Estimates for ideal, clean interfaces

| Crystal | Method | Remark | Result |
|---|---|---|---|
| TiAlN2(001) [rock salt (100)]/LaBr3(10-10) junction | ML-predicted r2SCAN+rVV10 | this method failed a lab check: work of separation | ideal work of separation (W_sep) 0.68 J m⁻² |
| I4/m Nb4N5(100) on Im-3m Mo(110) | ML-predicted r2SCAN+rVV10 | - | ideal work of separation (W_sep) 3.21 J m⁻² |
| Ba2PCl(0001)/RbDyS2(0001) junction | ML-predicted r2SCAN+rVV10 | - | ideal work of separation (W_sep) 0.11 J m⁻² |
| Pb(111)/YOF(0001) junction | ML-predicted r2SCAN+rVV10 | this method failed a lab check: work of separation | ideal work of separation (W_sep) 0.29 J m⁻² |
| Li(110)/LaScO3(100) (orthorhombic perovskite structure) | ML-predicted r2SCAN+rVV10 | this method failed a lab check: a work of adhesion's change between two substrates | separation work 1.19 J m⁻² |
| Pnnm FeSe2(101) on Immm Rb2PtS2(011) | ML-predicted r2SCAN+rVV10 | - | ideal work of separation (W_sep) 0.43 J m⁻² |
| ThIr5(0001)/Mg2Ge(111) junction | ML-predicted r2SCAN+rVV10 | this method failed a lab check: work of separation | ideal work of separation (W_sep) 3.37 J m⁻² |
| Ni(110)/Co2Si(100) junction | ML-predicted r2SCAN+rVV10 | - | ideal work of separation (W_sep) 5.15 J m⁻² |
| ThRh3(100)/Zr3Te(100) junction | ML-predicted r2SCAN+rVV10 | - | ideal work of separation (W_sep) 4.67 J m⁻² |
| LaRh(010)/ZnSnP2(110) junction | ML-predicted r2SCAN+rVV10 | this method failed a lab check: work of separation | ideal work of separation (W_sep) 1.77 J m⁻² |
| P63/mmc NbSe2(0001) on Fd-3m HfW2(111) | ML-predicted r2SCAN+rVV10 | - | ideal work of separation (W_sep) 2.84 J m⁻² |
| TiIr3(110)/SrTiO3(110) junction | ML-predicted r2SCAN+rVV10 | this method failed a lab check: work of separation | ideal work of separation (W_sep) 2.31 J m⁻² |
| K(110)/YB2(10−11) (aluminium diboride structure) | ML-predicted r2SCAN+rVV10 | this method has passed no lab check, and failed one on pairs that react | separation work 0.77 J m⁻² |
| Pm-3m BaNbO3(110) on Pnma SrSnO3(001) | ML-predicted r2SCAN+rVV10 | this method failed a lab check: work of separation | ideal work of separation (W_sep) 3.29 J m⁻² |
| BP(110)/RuSi(100) junction | ML-predicted r2SCAN+rVV10 | - | ideal work of separation (W_sep) 2.45 J m⁻² |
| LaTaO4(100)/Sb2S3(100) junction | ML-predicted r2SCAN+rVV10 | - | ideal work of separation (W_sep) 0.44 J m⁻² |
| Ag(100)/Mg2SiO4(101) junction | ML-predicted r2SCAN+rVV10 | this method failed a lab check: work of separation | ideal work of separation (W_sep) 0.99 J m⁻² |
| P4/mmm MnIr(110) on Pm-3m KTaO3(110) | ML-predicted r2SCAN+rVV10 | this method failed a lab check: work of separation | ideal work of separation (W_sep) 1.48 J m⁻² |
| CuAu(001)/InGaAs2(100) [zincblende (110)] junction | ML-predicted r2SCAN+rVV10 | this method failed a lab check: work of separation | ideal work of separation (W_sep) 2.02 J m⁻² |
| Fm-3m RbF(100) on F-43m AlAs(100) | ML-predicted r2SCAN+rVV10 | - | ideal work of separation (W_sep) 0.89 J m⁻² |
| K3P(0001)/PtS2(0001) junction | ML-predicted r2SCAN+rVV10 | - | ideal work of separation (W_sep) 0.64 J m⁻² |
| TiAl(101)/Pm(0001) junction | ML-predicted r2SCAN+rVV10 | - | ideal work of separation (W_sep) 2.64 J m⁻² |
| P6/mmm BaAg5(0001) on Im-3m Li(111) | ML-predicted r2SCAN+rVV10 | - | ideal work of separation (W_sep) 1.65 J m⁻² |
| PtIn2(110)/Ni(111) junction | ML-predicted r2SCAN+rVV10 | - | ideal work of separation (W_sep) 2.98 J m⁻² |